Machine-learning estimates for real and hypothetical materials (not simulated directly):

tetragonal PdRhTi₂ (No. 123) by ML-r²SCAN → longitudinal sound velocity 5.6 km/s
triclinic NaAsF₇ (No. 2) by ML-r²SCAN → longitudinal sound velocity 3.0 km/s
La4PSeS2 (P2/m) by ML-r2SCAN+rVV10 → longitudinal sound velocity 5.0 km/s
tetragonal Al₂ZnV (No. 123) by ML-r²SCAN → longitudinal sound velocity 6.8 km/s
triclinic In₃Sc₂Si₂ (No. 2) by ML-r²SCAN → longitudinal sound velocity 4.8 km/s
cubic PtZnRhNi (No. 216) by ML-r²SCAN → longitudinal sound velocity 4.9 km/s
rhombohedral Mn₅Pd₄ (No. 167) by ML-r²SCAN → longitudinal sound velocity 4.9 km/s
orthorhombic Y₅SbSe₄ (No. 71) by ML-r²SCAN → longitudinal sound velocity 4.7 km/s
monoclinic Ra₂GeSbAs (No. 11) by ML-r2SCAN+rVV10 → longitudinal sound velocity 2.6 km/s
orthorhombic GaMgON (No. 29) by ML-r²SCAN → longitudinal sound velocity 7.6 km/s
trigonal Cu₂YLiSb₂ (No. 164) by ML-r2SCAN+rVV10 → longitudinal sound velocity 4.4 km/s
tetragonal Ag₂SrGe₂ (No. 139) by ML-r²SCAN → longitudinal sound velocity 4.1 km/s
tetragonal Ag₄RuY₅ (No. 123) by ML-r²SCAN → longitudinal sound velocity 4.1 km/s
monoclinic In₃Y₄Sb₂Te₅O (No. 10) by ML-r2SCAN+rVV10 → longitudinal sound velocity 3.6 km/s
monoclinic Np₂Sm₂K₆O₁₁ (No. 4) by ML-r²SCAN → longitudinal sound velocity 4.5 km/s
LuHf3Ge6Os7 (Im-3m) by ML-r²SCAN → longitudinal sound velocity 4.9 km/s
Sr2OS (Pmn21) by ML-r2SCAN+rVV10 → longitudinal sound velocity 5.1 km/s
SrCa3Cu2 (C2/m) by ML-r²SCAN → longitudinal sound velocity 3.6 km/s
tetragonal Pt₄AgCu₃Sr₂ (No. 115) by ML-r²SCAN → longitudinal sound velocity 3.8 km/s
orthorhombic Cu₅Al₄YTe₆S₅ (No. 36) by ML-r2SCAN+rVV10 → longitudinal sound velocity 4.4 km/s
tetragonal AlGa₃Au₄Sr₂ (No. 115) by ML-r²SCAN → longitudinal sound velocity 3.5 km/s
tetragonal Ru₈Fe (No. 139) by ML-r²SCAN → longitudinal sound velocity 6.7 km/s
rhombohedral WTa₃Zr₂ (No. 166) by ML-r²SCAN → longitudinal sound velocity 4.3 km/s
orthorhombic CrGa₃Hf₄ (No. 25) by ML-r²SCAN → longitudinal sound velocity 4.5 km/s
orthorhombic Cd₃Zn₉Tm₈Se₂₈ (No. 19) by ML-r2SCAN+U → longitudinal sound velocity 3.8 km/s
monoclinic C₁₈H₁₂CoN₂O₂ (No. 14) by ML-r2SCAN+rVV10 → longitudinal sound velocity 4.1 km/s
rhombohedral DyCsS₂ (No. 166) by ML-r2SCAN+rVV10 → longitudinal sound velocity 4.1 km/s
orthorhombic Cu₂MnY₂ (No. 71) by ML-r²SCAN → longitudinal sound velocity 4.3 km/s
SbB3O6 (C2) by ML-r²SCAN → longitudinal sound velocity 5.6 km/s
orthorhombic Ir₅Ga₇Mn₁₀ (No. 65) by ML-r²SCAN → longitudinal sound velocity 4.7 km/s
monoclinic RuHoBa₂O₆ (No. 14) by ML-r²SCAN → longitudinal sound velocity 5.8 km/s
tetragonal Nb₅Ti (No. 123) by ML-r²SCAN → longitudinal sound velocity 4.9 km/s